At the ML-r2SCAN with HSE06's shift level, amorphous 66.7SiO₂·23.5Na₂O·9.9TiO₂ (remark: a learned potential made the glass; this method failed a lab check) shows a predicted Eg (Tauc) of 4.6 eV. At the ML-r2SCAN and r2SCAN+rVV10 level, CdGeS (Pmn2₁) shows an electronic contribution to the dielectric constant of 9. According to ML-r2SCAN+rVV10, monolayer MoS₂ in contact with W (110) has an unrelaxed work of separation W_sep of 1.9 J m-2. According to ML-r2SCAN+rVV10, a-(Ta₂O₅)₀.₆₃₉(WO₃)₀.₃₆₁ (remark: a learned potential made the glass) has a formation energy of -2.8 eV atom⁻¹.